Machine-learning estimates, not calculations

formula & space group & case & functional & result \\
\hline
monoclinic HfO2 & - & Nb_Hf-Ni_i complex & ML-estimated HSE06 & binding energy with pair and constituents neutral 0.41 eV \\
β-Ga2O3 & - & Ga on O's site next to interstitial Mn & ML-predicted HSE06 & pair binding energy (Ga_O(+3) + Mn_i(+2) → Ga_O–Mn_i(+5)) -1.26 eV \\
4H-SiC & P63mc & As on Si's site next to interstitial vanadium (V, which isn't a vacancy) & estimated HSE & pair binding energy (> 0 is attractive) for Fermi level in the middle of the gap -0.25 eV \\
monoclinic ZrO2 & - & Be on the Zr sublattice next to substitutional Sr on the Zr site & ML-estimated HSE06 & fixed-charge binding energy (q = 0) 1.87 eV \\
α-Al2O3 & R-3c & copper substituting for aluminum paired with zirconium substituting for aluminum & estimated HSE06 & binding energy (positive if they attract) (Fermi level at mid-gap) 1.49 eV \\
wurtzite ZnO & - & extra, interstitial Be atom beside Ga in place of one Zn atom & ML-predicted HSE06 & pair binding energy for a Fermi level at the conduction band's bottom -0.72 eV \\
bixbyite In2O3 & - & Si on In's site next to interstitial Ni & estimated HSE06 & binding energy associated with Si_In(+1) + Ni_i(0) → Si_In–Ni_i(+1) 0.65 eV \\
bixbyite Sc2O3 & - & In on Sc's site next to Na on Sc's site & ML-HSE06 & stabilization energy of the pair in In_Sc(0) + Na_Sc(0) → In_Sc–Na_Sc(0) 0.2 eV \\
wurtzite GaN & - & Cd on Ga's site next to interstitial Cu & surrogate HSE06 & association energy for Cd_Ga(-1) + Cu_i(+1) → Cd_Ga–Cu_i(0) 0.81 eV \\
zircon, ZrSiO4 & - & nearest-neighbour configuration of a single Mn interstitial and the P_Si substitutional defect & ML-estimated HSE06 & binding energy of the neutral pair 1.41 eV \\
tetragonal SrTiO3 & - & Li at a site normally held by Sr directly beside the Zn-on-Ti substitution & ML-HSE06 & binding energy (attraction positive) for Li_Sr(0) + Zn_Ti(0) → Li_Sr–Zn_Ti(0) 0.49 eV \\
Hf0.5Zr0.5O2 in hafnia's polar orthorhombic form, with Hf and Zr in alternate (001) planes & - & La occupying one Hf site and the Ga_Hf substitutional defect on neighbouring sites & surrogate HSE06 & fixed-charge binding energy (q = -2) 0.13 eV \\
2H-WS2 & P63/mmc & 1NN complex of a single S atom replacing W with substitutional As on the W site & surrogate HSE06 & binding energy for E_F pinned at the conduction band's bottom -0.53 eV \\
sphalerite ZnTe & - & As on Zn's site next to Si on Zn's site & estimated HSE06 & binding energy of the pair in charge state +3 -0.38 eV \\
rhombohedral perovskite LaAlO3 & - & one Cd atom in place of a host Al atom in the first coordination shell of a single Mn interstitial & ML-estimated HSE06 & binding energy for Cd_Al(-1) + Mn_i(0) → Cd_Al–Mn_i(-1) 0.32 eV \\
c-BN & - & substitutional Cl on the N sublattice next to a B atom at an interstitial site & ML-estimated HSE06 & pair binding energy (Cl_N(+1) + B_i(0) → Cl_N–B_i(+1)) 3.13 eV \\
2H-WSe2 & P63/mmc & first-neighbour pair formed by an extra Be atom between lattice sites and Nb on the W sublattice & surrogate HSE06 & binding energy of the neutral pair 1.69 eV \\
bulk 2H-MoS2 & - & complex of a hafnium atom occupying a molybdenum site and niobium substituting for molybdenum & ML-HSE06 & binding energy evaluated at mid-gap -0.61 eV \\
zinc-blende InP & - & complex of Sb in place of one In atom and a F interstitial & ML-HSE06 & binding energy (positive if they attract) (Sb_In(+1) + F_i(-1) → Sb_In–F_i(0)) 0.47 eV \\
magnesia & Fm-3m, no. 225 & vanadium interstitial defect paired with fluorine incorporated on the oxygen sublattice & ML-estimated HSE06 hybrid DFT & E_b (F_O[+1] + vanadium_i[0] + e⁻ → (F_O-vanadium_i)[0], positive = bound) 0.77 eV \\
hexagonal GeO2 & - & Mn_i-O_i complex & estimated HSE06 & binding energy, neutral complex from neutral partners 3.43 eV \\
rutile TiO2 & - & complex of aluminum replacing a titanium atom and an extra, interstitial beryllium atom & ML-estimated HSE06 & binding energy (positive if they attract) (Fermi level at the host's own trapped hole's level) 0.13 eV \\
hexagonal La2O3 & - & silicon atom occupying an oxygen site beside a silicon atom occupying an oxygen site & surrogate HSE06 & defect-pair binding energy for Si_O(+2) + Si_O(+2) → Si_O–Si_O(+4) 2.45 eV \\
Si & - & O at a substitutional site adjacent to a vanadium interstitial & ML-predicted hybrid DFT (HSE06) & binding energy E_b ((O_{Si}–vanadium_{i})^0 formed from O_{Si}^0 + vanadium_{i}^0, > 0 is attractive) 2.24 eV \\